Surrogate-model predictions

crystal  functional  remark  work of separation W_sep [J/m²]
Nb(110)–BeAl2O4(101) (olivine type) interface  surrogate r2SCAN+rVV10  this method failed a lab check: a work of adhesion's change between two substrates  2.08
orthorhombic TaNi3(001)/cubic NdCd(110) interface  surrogate r2SCAN+rVV10  -  3.2